Crystal, Theory, Remark, Schottky barrier to the valence band [eV]
ScAg contact to InAlAs2(001), ML-r²SCAN with HSE06 band edges, this method failed a lab check, 1.10